# A fitted model's guesses for known or invented materials

Cu2HgGeS4 (Pmn21), (010) surface by ML-r2SCAN meta-GGA -> surface energy γ 0.21 J/m²
Pt3SrAs(116) surface (I4mm) by ML-r2SCAN meta-GGA -> surface energy γ 0.94 J/m²
HfTaC(01-13) surface (P3m1) by ML-r2SCAN+rVV10 -> surface energy γ 2.67 J/m²
AlTl4Li2P3Se4(001) surface (I-4m2) by ML-r2SCAN+rVV10 -> surface energy γ 0.37 J/m²
RuTe2 (Pa-3), (210) surface by ML-r2SCAN meta-GGA -> surface energy γ 1.15 J/m²
Tc2TlLiO8(010) surface (P2_1) by ML-r2SCAN meta-GGA -> surface energy γ 0.12 J/m²
Rh3Mn(221) surface (Pm-3m) by ML-r2SCAN meta-GGA -> surface energy γ 2.26 J/m²
Zn2Ag5Sr(130) surface (Immm) by ML-r2SCAN meta-GGA -> surface energy γ 0.80 J/m²
elpasolite CrKCs2F6(110) surface by ML-r2SCAN meta-GGA -> surface energy γ 0.44 J/m²
Cs2RbInBiP (Ima2), (121) surface by ML-r2SCAN+rVV10 -> surface energy γ 0.28 J/m²
ZnSr3Sb2O9(10-10) surface (P-3m1) by ML-r2SCAN meta-GGA -> surface energy γ 1.21 J/m²
PrB12(331) surface (Fm-3m) by ML-r2SCAN+rVV10 -> surface energy γ 3.00 J/m²